| formula | symmetry | system | method | remark | transition level above valence band (+1/0) [eV] |
|---|---|---|---|---|---|
| monoclinic In2 S2 Se1 | Cc, No. 9 | Ni_In center | ML-DD-RSH-CAM | further charges may be stable | 0.01 |
| orthorhombic Lu1 O3 Sc1 | Pnma, No. 62 | Zr_Sc center | ML-HSE06 | further charges may be stable | 5.33 |
| orthorhombic Be1 S3 Se1 | Pnma, No. 62 | V_S center | ML-HSE06 | further charges may be stable | 0.44 |
| orthorhombic scandium orthovanadate | Cmcm, No. 63 | N_O center | ML-HSE06 | further charges may be stable | 1.25 |
| CsYW2O8 | Ama2 | O vacancy | ML-r2SCAN with HSE06 band edges | further charges may be stable | 4.06 |
| InAl4N5 | Imm2 | Pd on In's site | ML-HSE06 | further charges may be stable | 0.72 |
| IrBiSe | P213 | Sb on Se's site | ML-r2SCAN with HSE06 band edges | further charges may be stable | 0.16 |
| BeGaSiN3 | Cc | Ga on N's site | ML-r2SCAN with HSE06 band edges | further charges may be stable | 2.91 |
| rhombohedral Mg4 Se3 Te1 | R3m, No. 160 | Se_Mg center | ML-r2SCAN+rVV10 with HSE06 band edges | further charges may be stable | 0.30 |
| triclinic Fr1 H1 O7 S2 | P-1, No. 2 | Mo_H center | ML-DD-RSH-CAM | further charges may be stable | 6.03 |
| Ba3Zn2(BO3)3F | Pnma | interstitial Ba | ML-r2SCAN with HSE06 band edges | further charges may be stable | 4.45 |
| orthorhombic Cu1 Hg2 In1 S4 | Pmn21, No. 31 | Cl_S center | ML-r2SCAN with HSE06 band edges | further charges may be stable | 0.71 |
| monoclinic calcium selenite | P21/m, No. 11 | N_O center | ML-DD-RSH-CAM | further charges may be stable | 2.40 |
| triclinic Bi1 O6 Sc3 | P-1, No. 2 | V_Sc center | ML-HSE06 | further charges may be stable | 0.59 |
| tetragonal cadmium tin diphosphide | I-42d, No. 122 | Y_Cd center | ML-HSE06 | further charges may be stable | 1.21 |
| monoclinic Ca3 Ge2 Sb4 | P21/c, No. 14 | V_Sb center | ML-DD-RSH-CAM | further charges may be stable | 0.72 |
| C8H16Au2N8Ni | Amm2 | Ni vacancy | ML-r2SCAN+rVV10 with HSE06 band edges | further charges may be stable | 0.20 |
| tetragonal Ge1 N4 Si1 Zn2 | I-4, No. 82 | As_Si center | ML-r2SCAN with HSE06 band edges | further charges may be stable | 3.68 |
| rhombohedral zinc metasilicate | R3c, No. 161 | H_i center | ML-r2SCAN with HSE06 band edges | further charges may be stable | 4.87 |
| monoclinic As2 S2 Se1 | P21/c, No. 14 | Ge_As center | ML-r2SCAN+rVV10 with HSE06 band edges | further charges may be stable | 0.38 |
| Hf3GeO8 | I-42m | Hf vacancy | ML-r2SCAN with HSE06 band edges | further charges may be stable | 1.45 |
| orthorhombic Ge2 Mg5 Se8 Te1 | Pnma, No. 62 | Se_Ge center | ML-HSE06 | further charges may be stable | 0.56 |
| orthorhombic Cd2 Se3 Zn1 | Imm2, No. 44 | substitutional vanadium impurity at the zinc site | ML-HSE06 | further charges may be stable | 1.25 |
| β-bismuth orthoniobate | - | H_i center | ML-HSE06 | further charges may be stable | 3.23 |
| orthorhombic B2 Ba1 Se4 | Cccm, No. 66 | interstitial vanadium atom | ML-r2SCAN+rVV10 with HSE06 band edges | further charges may be stable | 1.58 |
| LiInS2 | P-4m2 | Sn on In's site | ML-DD-RSH-CAM | further charges may be stable | 3.04 |
| triclinic Fe1 Ga7 O12 | P-1, No. 2 | F_O center | ML-HSE06 | further charges may be stable | 3.62 |
| orthorhombic Cu1 Gd1 Sr1 Te3 | Cmcm, No. 63 | Sr_Gd center | ML-r2SCAN+rVV10 with HSE06 band edges | further charges may be stable | 0.01 |
| cubic Al3 Ga1 P4 | P-43m, No. 215 | S_P center | ML-HSE06 | further charges may be stable | 2.26 |
| orthorhombic N4 Ta2 Zn1 | Pnma, No. 62 | Ta_Zn center | ML-HSE06 | further charges may be stable | 2.17 |
| monoclinic strontium orthogermanate | P21/c, No. 14 | O_i center | ML-DD-RSH-CAM | further charges may be stable | 2.41 |
| tetragonal Cd2 Hg1 Mg1 Se4 | I-42m, No. 121 | Tm_Hg center | ML-HSE06 | further charges may be stable; 4f levels left out | 1.62 |